Al0.5625Ga0.4375As0.1875P0.8125/In0.25Ga0.75As0.5P0.5 heterostructure, coherently strained to (001)-oriented GaAs / ML-HSE06 + SOC (remark: this method failed a lab check) / valence band lineup (Al0.5625Ga0.4375As0.1875P0.8125 measured from In0.25Ga0.75As0.5P0.5) -0.37 eV
AlxGa1−xP (x = 0.75)/GaAs heterostructure, coherently strained to (110)-oriented AlP / ML-HSE06 + SOC (remark: this method failed a lab check) / valence band lineup (Al0.75Ga0.25P measured from GaAs) -1.21 eV
AlAs1−xSbx (x = 0.5)/In0.625Al0.25Ga0.125As heterostructure, coherently strained to (110)-oriented GaAs / ML-HSE06 + SOC (remark: this method failed a lab check) / valence band lineup (AlAs0.5Sb0.5 measured from In0.625Al0.25Ga0.125As) 0.10 eV
AlxGa1−xSb (x = 0.6875)/In0.625Al0.1875Ga0.1875As0.5Sb0.5 heterostructure, coherently strained to (001)-oriented GaSb / ML-HSE06 + SOC (remark: this method failed a lab check) / valence band lineup (Al0.6875Ga0.3125Sb measured from In0.625Al0.1875Ga0.1875As0.5Sb0.5) 0.04 eV
GaP1−xSbx (x = 0.625)/CdxMg1−xS (x = 0.25) heterostructure, coherently strained to (001)-oriented Zn0.625Cd0.375Se / ML-HSE06 + SOC (remark: this method failed a lab check) / valence band lineup (GaP0.375Sb0.625 measured from Cd0.25Mg0.75S) 2.42 eV
In0.6875Ga0.3125As0.75P0.25/GaAs1−xSbx (x = 0.9375) heterostructure, coherently strained to (110)-oriented InP / ML-HSE06 + SOC (remark: this method failed a lab check) / valence band lineup (In0.6875Ga0.3125As0.75P0.25 measured from GaAs0.0625Sb0.9375) -0.89 eV
Si1−xGex (x = 0.28125)/Si1−xGex (x = 0.53125) heterostructure, coherently strained to (001)-oriented Si0.5Ge0.5 / ML-HSE06 + SOC (remark: this method failed a lab check) / valence band lineup (Si0.71875Ge0.28125 measured from Si0.46875Ge0.53125) -0.16 eV
In0.4375Al0.5625As0.4375P0.5625/Hg0.0625Mg0.9375S on GaAs(001) / ML-HSE06 + SOC (remark: this method failed a lab check) / valence band lineup (In0.4375Al0.5625As0.4375P0.5625 measured from Hg0.0625Mg0.9375S) 1.86 eV
InAs/In0.75Al0.125Ga0.125As0.8125Sb0.1875 heterostructure, coherently strained to (001)-oriented InAs / ML-HSE06 + SOC (remark: this method failed a lab check) / valence band lineup (InAs measured from In0.75Al0.125Ga0.125As0.8125Sb0.1875) -0.13 eV
InxAl1−xAs (x = 0.1875)/GaAs1−xPx (x = 0.8125) heterostructure, coherently strained to (001)-oriented GaAs / ML-HSE06 + SOC (remark: this method failed a lab check) / valence band lineup (In0.1875Al0.8125As measured from GaAs0.1875P0.8125) -0.16 eV
ZnS1−xTex (x = 0.625)/In0.1875Al0.8125As0.1875Sb0.8125 heterostructure, coherently strained to (001)-oriented ZnTe / ML-HSE06 + SOC (remark: this method failed a lab check) / valence band lineup (ZnS0.375Te0.625 measured from In0.1875Al0.8125As0.1875Sb0.8125) -0.53 eV
InAs/AlxGa1−xSb (x = 0.875) heterostructure, coherently strained to (001)-oriented InAs / ML-HSE06 + SOC (remark: this method failed a lab check) / valence band lineup (InAs measured from Al0.875Ga0.125Sb) -0.29 eV